Machine-learning estimates, not calculations

surrogate r²SCAN+rVV10 run on LaZn5(11-21) [P6/mmm] on TbTe(100) [Fm-3m] finished: work of separation = 1.3 J m-2